Estimates, from a fitted model

# ML-estimated a lattice parameter [Å]; ML-estimated rigidity [GPa]; ML-estimated Debye temperature Θ_D [kelvin]; ML-estimated enthalpy of formation from the elements [eV atom⁻¹]
Ta0.297Nb0.033Fe0.335Al0.335 (P63/mmc): 5.117, 95, 409, -0.32
Zr2AgP3 (P-4m2): 3.716, 58, 367, -1.03
RhRbSr3N6 (R-3c): 9.23, 32.9, 291, -0.58
V2ScLiH2O6 (I-42d): 5.828, 57, 555, -2.46
Zn2Cu2Ni(SO)2 (I4/mmm): 3.661, 38.6, 280, -0.92
Bi2InH6S6N (P63mc): 7.38, 13.5, 214, -0.30